{"formula": "Mn2Rb2Si4S11", "sg": "P-1", "xc": "ML-DFT (r2SCAN)", "K_0 [GPa]": 19}
{"formula": "P63/mmc BN(0001) on Ia-3 Gd2O3(110)", "xc": "ML-r2SCAN+rVV10 with HSE06 band edges", "remark": "4f levels left out", "band offset VBM(BN) − VBM(Gd2O3) [eV]": -0.6}
{"formula": "AlCaSrF7", "sg": "P2/c", "xc": "ML-DFT (r2SCAN)", "total (electronic + ionic) dielectric constant": 8}
{"formula": "ScSe2", "sg": "C2/m", "case": "interstitial Fe", "xc": "an ML model of the study of a defect (r2SCAN, against HSE06's band edges)", "remark": "further charges may be stable", "E_f(defect) at E_F = (E_V + E_C)/2 for the most favorable chemical potentials [eV]": 1.1}
{"formula": "Zr8Si(1 0 1)", "sg": "I4/mmm", "xc": "ML-DFT (r2SCAN)", "E_surf [J/m2]": 1.7}
{"formula": "Mg7Ba3Te3I14", "sg": "P2_1/c", "xc": "ML-r2SCAN+rVV10 and HSE06", "electronic part of the relative permittivity (ε_el)": 4.4}
{"formula": "Lu16Se21S3(-1 1 2)", "sg": "P-1", "case": "from the bulk band edges", "xc": "ML-r2SCAN+rVV10", "ionisation energy [eV]": 5.6}
{"formula": "Pb2Re3TlCa3O15", "sg": "Cmcm", "xc": "ML-DFT (r2SCAN)", "predicted band gap E_g [eV]": 0.7}
{"formula": "Si–Bi–O glass (27.9 at.% Si, 6.5 at.% Bi and 65.6 at.% O)", "xc": "ML-r2SCAN with HSE06's shift", "remark": "a learned potential made the glass; this method failed a lab check", "predicted Tauc optical gap [eV]": 4.9}
{"formula": "filled skutterudite Fe4ThP12", "case": "iron vacancy defect, Δμ at the growth limit of lowest defect ΔH_f", "xc": "ML-r2SCAN with HSE06 band edges", "remark": "further charges may be stable", "formation energy (E_F = E_g/2) [eV]": 2.7}
{"formula": "Zr3Te(100) on top of Ti8C5(0001)", "xc": "ML-r2SCAN+rVV10", "remark": "this method failed a lab check", "W_sep [J/m2]": 3.5}
{"formula": "BiOF(001) on SiC(110) [F-43m]", "xc": "ML-r2SCAN+rVV10 with HSE06 band edges", "band offset VBM(BiOF) − VBM(SiC) [eV]": -2.7}
{"formula": "P63/mcm Ta5N6(10-10) on I-42m Ag2ZnSnS4(001)", "xc": "ML-r2SCAN+rVV10 with HSE06 band edges", "remark": "this method failed a lab check", "n-type barrier height [eV]": 0.3}
{"formula": "CoTa2O6", "sg": "Pbcn", "case": "Ta and Co on each other's sites, charge: 0", "xc": "ML-DFT (r2SCAN)", "close anti-site pair energy [eV]": 1.5}
{"formula": "Sn3Tc on a-ZrO2", "xc": "ML-DFT (r2SCAN)", "remark": "a learned potential made the glass; this method failed a lab check", "effective workfunction Φ_eff [eV]": 4.2}
{"formula": "AuLa2Te4(1 0 -2)", "sg": "P2_1/m", "xc": "ML-RPBE", "RPBE ΔE_ads(*N) [eV]": 1.1}
{"formula": "RhHoSr3O6", "sg": "I4/mmm", "xc": "ML-DFT (r2SCAN)", "hole effective mass m_p* [mₑ]": 3.0}
{"formula": "CrW3Se8", "sg": "P-6m2", "xc": "ML-r2SCAN+rVV10", "remark": "without LO-TO splitting", "highest Γ-point phonon frequency [cm-1]": 345}
{"formula": "Hf2K4NF17", "sg": "Cm", "xc": "ML-r2SCAN and HSE06", "total (electronic + ionic) dielectric constant": 6.0}
{"formula": "P in Cu at 450 K", "xc": "ML-DFT (r2SCAN)", "GB segregation free energy [eV]": -0.9}
{"formula": "PaY2K2Se6", "sg": "C2/m", "xc": "ML-r2SCAN+rVV10", "electron effective mass [mₑ]": 1.7}
{"formula": "Ni2LaSbO6", "sg": "R3", "xc": "ML-r2SCAN+U", "electron effective mass [mₑ]": 0.5}
{"formula": "Ta4Ag3NaO12", "sg": "R3c", "xc": "ML-DFT (r2SCAN)", "high-frequency dielectric constant ε_∞ (r2SCAN)": 5.6}
{"formula": "Chevrel-phase Mo3S4(11-20)", "xc": "ML-DFT (r2SCAN)", "O adsorption energy (r2SCAN) [eV]": 0.4}